A fitted model's guesses for materials that may not exist.

| crystal | symmetry | case | method | result |
|---|---|---|---|---|
| Na4Ac2Ta7Ag3O24 | C2/m | - | ML-r2SCAN | Tr(κL)/3 of the isotopically pure material at room temperature (BTE, r2SCAN functional) 1.7 W/m·K |
| SrHgTc2O8 | P21/c | temperature: 300 | ML-r2SCAN+rVV10 | Tr(κL)/3 of the isotopically pure material at room temperature (BTE, r2SCAN functional) 0.8 W/m·K |
| MnGeOSe | P21/c | at 300 K | ML-r2SCAN | monoisotopic lattice thermal conductivity 1.6 W/m·K |
| GaAsSe3 | C2/m | at 300 K | ML-r2SCAN+rVV10 | monoisotopic lattice thermal conductivity 2.6 W/m·K |
| Y4CoSb3O12 | P-1 | at 300 K | ML-r2SCAN+U | monoisotopic lattice thermal conductivity 2.8 W/m·K |
| BaMg3Zn4Cd2S10 | I-4m2 | at 300 K | ML-r2SCAN | monoisotopic lattice thermal conductivity 4 W/m·K |
| Zn2CrV3O8 | R-3 | at 300 K | ML-r2SCAN+U | monoisotopic lattice thermal conductivity 27 W/m·K |
| Ca2Zr7O16 | R-3 | - | ML-r2SCAN | Tr(κL)/3 of the isotopically pure material at room temperature (BTE, r2SCAN functional) 5 W/m·K |
| LuPtF7 | P21/c | - | ML-r2SCAN | Tr(κL)/3 of the isotopically pure material at room temperature (BTE, r2SCAN functional) 2.3 W/m·K |
| LiAl5S8 | Cmmm | at 300 K | ML-r2SCAN+rVV10 | monoisotopic lattice thermal conductivity 6 W/m·K |
| Na6Cd3Te2O4 | P21 | at 300 K | ML-r2SCAN | monoisotopic lattice thermal conductivity 1.0 W/m·K |
| ordered Sr0.75Ca2.25N2 | Cmc21 | temperature: 300 | ML-r2SCAN+rVV10 | Tr(κL)/3 of the isotopically pure material at room temperature (BTE, r2SCAN functional) 2.6 W/m·K |